Estimated by a model fitted to DFT

* LaRh2(100) on top of RuAs2(010): ML-r²SCAN+rVV10 (remark: this method failed a lab check: work of separation) work of separation W_sep 2.67 J m-2